Surrogate-model predictions

| Crystal | Method | Remark | Work of separation [J/m²] |
|---|---|---|---|
| Pnma Ir2Si(001) on R-3c LaAlO3(10-14) | ML-estimated r2SCAN+rVV10 | this method failed a lab check: work of separation | 1.84 |
| R-3m NaScO₂(0001) on top of P-1 CaGe₂O₅(10-1) | ML-estimated r2SCAN+rVV10 | - | 0.71 |
| Fm-3m Cu(111) on Cmcm TaB(010) | ML-estimated r2SCAN+rVV10 | - | 4.17 |
| I4/mcm CuAl₂(101) on top of Pnma TiSi(210) | ML-estimated r2SCAN+rVV10 | - | 2.49 |
| Pmmn Cu₃Al(021) on top of Fm-3m Co₂MnGa(100) | ML-estimated r2SCAN+rVV10 | - | 3.67 |
| P63/mmc Nb2GaC(0001) on Fm-3m MgS(100) | ML-estimated r2SCAN+rVV10 | this method failed a lab check: work of separation | 1.93 |
| I4₁/a SrZnF₄(001) on top of P6₃mc GaN(11-20) | ML-estimated r2SCAN+rVV10 | - | 1.96 |
| interface between NiAl(110) and Y₂O₃(110) | ML-estimated r2SCAN+rVV10 | this method failed a lab check: a work of adhesion's change between two substrates | 1.29 |
| Pm-3m YPt3(100) on Pnma SrCaGe(001) | ML-estimated r2SCAN+rVV10 | this method failed a lab check: work of separation | 3 |
| Pnma MoGe2(101) on Fm-3m LaSb(100) | ML-estimated r2SCAN+rVV10 | - | 1.61 |
| I4/mcm Zr₂Ni(211) on top of P-3m1 Co₂AlSi₂(11-20) | ML-estimated r2SCAN+rVV10 | - | 3.7 |
| Im-3m Na(100) on top of Fm-3m ThN(100) | ML-estimated r2SCAN+rVV10 | - | 0.52 |
| Cmcm NiB(010) on top of F-43m InP(100) | ML-estimated r2SCAN+rVV10 | this method failed a lab check: work of separation | 2.17 |
| Fm-3m CoSi₂(110) on top of P6₃/mmc Na₃Sb(0001) | ML-estimated r2SCAN+rVV10 | this method failed a lab check: work of separation | 0.82 |
| Pm-3m FeRh(110) on P-43m Cu3VS4(110) | ML-estimated r2SCAN+rVV10 | this method failed a lab check: work of separation | 1.66 |
| P-62m TaN(11-20) on top of Fm-3m Th(110) | ML-estimated r2SCAN+rVV10 | - | 3.02 |